Approximate values from a learned model (not first-principles results).

NiSn₂Ti₅(010) slab [Pm] by ML-r2SCAN → work function Φ 4.2 eV
FeV₂W₂(110) slab [P4/mbm] by ML-r2SCAN → work function Φ 4.5 eV
BBi₂Y₂(110) slab [I4/mmm] by ML-r2SCAN → work function Φ 3.8 eV
NbPdSi(210) slab [Pnma] by ML-r2SCAN → work function Φ 4.6 eV
CoFe₃Ni₆(010) slab [Cmmm] by ML-r2SCAN → work function Φ 4.6 eV
Al₁₀BaNiV₃(010) slab [P1] by ML-PBEsol → work function Φ 3.7 eV
Ti2Se [P312], (11-22) surface by ML-r2SCAN → work function Φ 3.6 eV
LiTb5Os4 [C2/m], (100) surface by ML-r2SCAN → work function Φ 2.9 eV